Values estimated by a neural network for possibly hypothetical materials (not calculations):

Ru4Al3Si [P4/mmm, No. 123] | ML-DFT (r2SCAN) | predicted E_gap with SO coupling: 0.0 eV
CaPt2Ga2 [C2/m, No. 12] | ML-DFT (r2SCAN) | predicted E_gap with SO coupling: 0.0 eV
Ti3GaCu2NiSn2As3 [F-43m, No. 216] | ML-DFT (r2SCAN) | predicted E_gap with SO coupling: 0.0 eV
Ca2GaSbS5 [Cmc2_1, No. 36] | ML-hybrid DFT (HSE06) | predicted E_gap with SO coupling: 1.9 eV